monolayer GeSe on Cd(0001)
functional: ML-r2SCAN+rVV10
unrelaxed work of adhesion: 0.55 J m⁻²

single-layer MoS2 supported on Rh(111)
functional: ML-r2SCAN+rVV10
unrelaxed work of adhesion: 1.67 J m⁻²

single-layer GaSe supported on Rh(111)
functional: ML-r2SCAN+rVV10
unrelaxed work of adhesion: 1.15 J m⁻²

single-layer ZrNCl supported on PdTe2
functional: ML-r2SCAN+rVV10
unrelaxed work of adhesion: 0.20 J m⁻²

single-layer ZrS3 supported on Hf(0001)
functional: ML-r2SCAN+rVV10
unrelaxed work of adhesion: 6.25 J m⁻²

single-layer ZrSe2 supported on TaN(100)
functional: ML-r2SCAN+rVV10
unrelaxed work of adhesion: 1.69 J m⁻²

single-layer SnSe supported on Cu(111)
functional: ML-r2SCAN+rVV10
unrelaxed work of adhesion: 1.11 J m⁻²

single-layer PtSe2 supported on Ti(0001)
functional: ML-r2SCAN+rVV10
unrelaxed work of adhesion: 3.93 J m⁻²

monolayer MoSe2 on W(100)
functional: ML-r2SCAN+rVV10
unrelaxed work of adhesion: 2.07 J m⁻²

single-layer BiOI supported on Cd(10-10)
functional: ML-r2SCAN+rVV10
unrelaxed work of adhesion: 0.30 J m⁻²

single-layer ZrS2 supported on PdTe2
functional: ML-r2SCAN+rVV10
unrelaxed work of adhesion: 0.26 J m⁻²

single-layer WSi2N4 supported on In(101)
functional: ML-r2SCAN+rVV10
unrelaxed work of adhesion: 0.32 J m⁻²

single-layer Bi2Se3 supported on NiSi2(110)
functional: ML-r2SCAN+rVV10
unrelaxed work of adhesion: 0.42 J m⁻²

single-layer HfS2 supported on Ni(100)
functional: ML-r2SCAN+rVV10
unrelaxed work of adhesion: 1.76 J m⁻²

single-layer Bi2Se3 supported on HfN(100)
functional: ML-r2SCAN+rVV10
unrelaxed work of adhesion: 2.18 J m⁻²

monolayer HfS2 on ZrSiS
functional: ML-r2SCAN+rVV10
unrelaxed work of adhesion: 0.26 J m⁻²